At the ML-r2SCAN level, the (110) surface of La3BiSe6 in Ia-3 shows a surface energy of 0.47 J/m2.
According to ML-r2SCAN, Na6Ga13Sb10P3 in Amm2, No. 38 (absolute temperature 300 K) has an isotopically pure lattice thermal conductivity of 1.32 W/(m K).
According to ML-r2SCAN, a dilute Co solute in Ge in I4/mmm has a heat of solution from its element of 0.96 eV.
According to ML-r²SCAN+rVV10, C16H13Cl3N2O3S in P-1 has an electron effective mass of 8.9 m_e.
According to ML-r2SCAN, La3MgTi2Al3B14 in P6mm has a shear modulus of 136 GPa.
According to ML-r2SCAN, the barium cerium oxide Ba2Ce3O8 in C2/m, No. 12 has an electron effective mass of 46 m_e.
According to ML-r²SCAN with HSE06's shift, a-Al2O3-Y2O3-HfO2 (molar ratio 42.1:33.3:24.6) (remark: a learned potential made the glass; this method failed a lab check) has an estimated Tauc gap of 5.76 eV.
According to ML-HSE06, a-SiO2-MgO (molar ratio 64:36) (remark: a learned potential made the glass) has an estimated gap with tail states of 5.49 eV.
At the ML-r2SCAN level, LiYbCu2Ge2 in P-3m1 shows a formation energy of -0.44 eV/atom.
According to ML-r²SCAN+rVV10 on a learned potential's paths, migration of the S interstitial in V(SO4)F3 in Pbcn, No. 60 (ion charge: 2, path: the easiest) has a migration barrier of 0.98 eV.
According to ML-r2SCAN, K3NaZnC6S6N6 in P-1, No. 2 has a formation energy of -0.34 eV/atom.
At the ML-r²SCAN+rVV10 level, the barium mercury telluride Ba2HgTe2 in P4/nmm, No. 129 shows a hole mass of 0.63 m_e.
At the ML-r²SCAN+rVV10 level, a (001)-oriented surface of Hf-Fe-Ni-Bi compound Hf2FeNiBi2 in I-42d, No. 122 shows an ionization potential of 3.83 eV.
At the ML-r²SCAN+U and HSE06 level, the lanthanum iron chromium oxide La3Fe2CrO9 in I212121, No. 24 shows a static dielectric constant of 32.8.
According to ML-r²SCAN+rVV10 with HSE06 band edges, N on Se's site in MgZnSe2 in P-4m2 (remark: further charges may be stable) has a transition level above valence band (0/-1) of 0.48 eV.
At the ML-r2SCAN level, a (11-20)-oriented surface of Ni7As2C3 in P63mc, No. 186 shows a work function of 4.77 eV.
At the ML-r²SCAN+rVV10 level, HfW2 (110) [Fd-3m] on top of YZn (111) [Pm-3m] (remark: this method failed a lab check) shows a work of separation of 4.01 J/m².
At the ML-HSE06 level, CeTi9O20 in Im-3m shows an estimated band gap of 3.14 eV.
At the ML-r2SCAN level, the Ba-Ta compound Ba6Ta7 in R-3m, No. 166 shows a plasma frequency of 2.22 eV.
According to ML-r2SCAN, the (116) surface of FeCa2Be in I4/mmm has a work function of 2.85 eV.
According to ML-r2SCAN, CaLaMg2 in P4/mmm has a plasma frequency of 3.19 eV.
According to ML-r²SCANh, the beryllium gallium niobium oxide Be2GaNbO6 in P21/c, No. 14 has a static dielectric constant of 21.7.
At the ML-r2SCAN level, PbLaRhTiO6 in R3 shows a static dielectric constant of 58.1.
According to ML-r²SCAN+rVV10, Ru2NbO7 in I4mm has an estimated band gap of 0.00 eV.